Estimates, from a fitted model

Columns: ML-estimated formation enthalpy [eV/atom]; ML-estimated Debye temperature [K]
FeH8WO8 is -1.31 370
Ba0.9K0.1O2 is -2.11 300
Cd2N6 is 0.53 240
Ir9Pt31 is 0.07 260
Ge3P4 (P63/m) is -0.08 350
InCl3 is -1.40 170
Pt2As is -0.27 200
Pd2Bi is -0.30 180
Pr4H2SeO4 is -2.87 340
PdSe0.8Te1.2 (P-3m1) is -0.31 210
Ni2C2 is 0.16 560
GaPd3 is -0.51 300
NbH5 is 0.05 400
W0.1Mo0.9N0.98 is -0.49 630
ErTi10V2 is -0.03 320
Zr0.9Nb0.1C0.96 is -1.04 700